{"compound": "Na2CaMg(PO4)2", "space_group": "P21/c", "method": "ML-HSE06 hybrid DFT", "estimated E_gap [eV]": 7.13}
{"compound": "Zn4SnPd2PtO12", "space_group": "Fm-3m", "method": "ML-HSE06 hybrid DFT", "electronic contribution to the dielectric constant": 5.73}
{"compound": "TiAl(101) on Sc2Si2O7(110) (thortveitite structure)", "method": "ML-r2SCAN+rVV10", "remark": "this method failed a lab check", "ideal work of separation [J m-2]": 1.24}
{"compound": "MgSe0.125S0.875/Hg0.625Cd0.375Te interface (substrate: CdTe(001))", "method": "ML-HSE06 with spin–orbit coupling", "remark": "this method failed a lab check", "conduction band offset E_c(Hg0.625Cd0.375Te) − E_c(MgSe0.125S0.875) [eV]": -1.21}
{"compound": "Pm-3m HoRh(110) on Ia-3 In2O3(110)", "method": "ML-r2SCAN+rVV10 with HSE06 band edges", "remark": "this method failed a lab check; 4f levels left out", "n-type Schottky barrier [eV]": -0.49}
{"compound": "LaBi3Se6", "space_group": "#11", "system": "Si atom occupying a Bi lattice site (Si_Bi), in the growth regime where the defect forms most readily", "method": "ML-r2SCAN+rVV10 with HSE06 band edges", "remark": "further charges may be stable", "formation energy ΔE_f with the Fermi level at the center of the bandgap [eV]": 1.16}
{"compound": "InTaO4 (010) covered by GaGeTe (0001)", "method": "ML-r2SCAN+rVV10 with HSE06 band edges", "valence band offset E_v(GaGeTe) − E_v(InTaO4) [eV]": 2.92}
{"compound": "(01-15) Ca2IrCu3 surface", "space_group": "#166", "method": "ML-GGA-PBEsol", "E_vac − E_F [eV]": 3.29}
{"compound": "NaCuO", "space_group": "#139", "method": "ML-r2SCAN meta-GGA", "r2SCAN high-frequency relative permittivity": 4.17}
{"compound": "SiO2/HfO2 (amorphous, oxide dipole layer with Eu/La = 50/50)", "method": "ML-r2SCAN meta-GGA", "remark": "a learned potential made the glass; this method failed a lab check; the HfO2 is largely crystalline", "shift in threshold voltage [V]": -0.547}
{"compound": "Zn4BeSi5F30", "space_group": "#148", "method": "ML-r2SCAN meta-GGA", "E_form [eV atom⁻¹]": -3.21}
{"compound": "Hf dissolved in Cu at 750 K", "method": "ML-r2SCAN meta-GGA", "ΔG_seg at grain boundaries [eV]": -0.83}
{"compound": "Nb8Mg", "space_group": "I4/mmm", "system": "(411) surface", "method": "ML-r2SCAN meta-GGA", "E_vac − E_F [eV]": 3.81}
{"compound": "melt-quenched amorphous Si0.63Y0.32Sr0.05O1.79", "method": "an ML model of a learned potential", "mass density [g/cm³]": 3.33}
{"compound": "Cu (111) coating on Sb2O3 (100) (valentinite structure)", "method": "ML-r2SCAN+rVV10", "remark": "this method failed a lab check", "ideal work of separation [J m-2]": 0.51}
{"compound": "Nb2Mo3P3AuO19", "space_group": "#84", "method": "ML-r2SCAN+rVV10", "E_form [eV atom⁻¹]": -2.27}